Machine-learning estimates, not calculations

[estimated r2SCAN+rVV10] tetragonal SrMoO₄ (101) with a hexagonal BaAg₅ (11-21) overlayer (remark: this method failed a lab check: work of separation): ideal work of separation (W_sep) = 0.78 J m-2
[estimated r2SCAN+rVV10] orthorhombic OsAs₂ (010) with a cubic TiW (100) [bcc (100)] overlayer (remark: this method failed a lab check: work of separation): ideal work of separation (W_sep) = 3.6 J m-2
[estimated r2SCAN+rVV10] cubic BeS (111)A with a β-W (111) overlayer (remark: this method failed a lab check: work of separation): ideal work of separation (W_sep) = 2.87 J m-2
[estimated r2SCAN+rVV10] cubic LaMg (100) with a trigonal IrGe₄ (10-10) overlayer: ideal work of separation (W_sep) = 2.9 J m-2
[estimated r2SCAN+rVV10] tetragonal PbTiO₃ (210) with a cubic HoTe (100) overlayer (remark: this method failed a lab check: work of separation): ideal work of separation (W_sep) = 1.85 J m-2
[estimated r2SCAN+rVV10] Cmcm YSi(010) on P42/mnm Ti2N(111): ideal work of separation (W_sep) = 1.97 J m-2
[estimated r2SCAN+rVV10] trigonal BaMg₂Bi₂ (0001) with a hcp Lu (0001) overlayer (remark: this method failed a lab check: work of separation): ideal work of separation (W_sep) = 1.57 J m-2
[estimated r2SCAN+rVV10] cubic MgS (100) with a cubic ScPt₃ (100) overlayer (remark: this method failed a lab check: work of separation): ideal work of separation (W_sep) = 1.36 J m-2
[estimated r2SCAN+rVV10] F-43m GaAs(111)A on R-3m KErTe2(0001): ideal work of separation (W_sep) = 0.27 J m-2
[estimated r2SCAN+rVV10] Fm-3m Ca(111) on I4/m Ti5Se4(100): ideal work of separation (W_sep) = 1.06 J m-2
[estimated r2SCAN+rVV10] I4/mcm Mo5Si3(100) on P63/mmc LiO(10-12) (remark: this method failed a lab check: work of separation): ideal work of separation (W_sep) = 5.2 J m-2
[estimated r2SCAN+rVV10] NiAl (110) on an YVO₄ (110) (zircon type) substrate (remark: this method failed a lab check: a work of adhesion's change between two substrates): separation work = 0.8 J m-2